Estimated by a model fitted to DFT

compound	functional	remark	result
C15 HfMo2(110) deposited on C49 ZrSi2(001)	estimated r2SCAN+rVV10	-	work of separation (WoS) 4.3 J m-2
Pb(111) deposited on SrMoO4(112) (scheelite type)	estimated r2SCAN+rVV10	this method failed a lab check: a work of adhesion's change between two substrates	interfacial cleavage energy 0.41 J m-2
Imm2 Cu2SnTe3(010) on Pm-3n V3Sb(110)	estimated r2SCAN+rVV10	-	work of separation (WoS) 3.5 J m-2
hexagonal Co(0001) deposited on rhombohedral CrBr3(0001)	estimated r2SCAN+rVV10	this method failed a lab check: work of separation	work of separation (WoS) 0.36 J m-2
hexagonal PtSn(10-10) deposited on trigonal BaMg2Sb2(0001)	estimated r2SCAN+rVV10	this method failed a lab check: work of separation	work of separation (WoS) 1.36 J m-2
Na(110) deposited on LaOBr(001) (matlockite type)	estimated r2SCAN+rVV10	this method failed a lab check: a work of adhesion's change between two substrates	interfacial cleavage energy 0.28 J m-2
CsCl-type TbZn(100) deposited on fcc Th(111)	estimated r2SCAN+rVV10	-	work of separation (WoS) 2.49 J m-2
hexagonal NbSi2(0001) deposited on monoclinic CoGe(110)	estimated r2SCAN+rVV10	-	work of separation (WoS) 3.93 J m-2
bcc Cr(100) deposited on fcc Pt(111)	estimated r2SCAN+rVV10	-	work of separation (WoS) 5.07 J m-2
I-42d CuAlS2(101) on C2/c Nb2O5(001)	estimated r2SCAN+rVV10	-	work of separation (WoS) 0.59 J m-2
tetragonal Cu2CdSiTe4(001) deposited on trigonal BaZnO2(01-12)	estimated r2SCAN+rVV10	-	work of separation (WoS) 0.9 J m-2
Pm-3m ZrRu(110) on Cmcm InBr(010)	estimated r2SCAN+rVV10	this method failed a lab check: work of separation	work of separation (WoS) 1.6 J m-2